Estimates, from a fitted model

For each compound: ML-estimated band gap [eV]; ML-estimated formation enthalpy [eV per atom]; ML-estimated dielectric constant
Fe(IO3)2 | 2.31 -0.69 11
LiTmO2 | 6.18 -3.3 13
Y3RuO7 | 1.45 -3.1 23
CsPb0.22Sn0.78I3 | 1.28 -1.0 31
KScGeS4 | 2.54 -1.4 11
ZnBiClO2 | 3.17 -1.5 17
Ba2SmGaS5 | 3.00 -2.0 15
La3Mg3P2TeO14 | 4.74 -3.1 12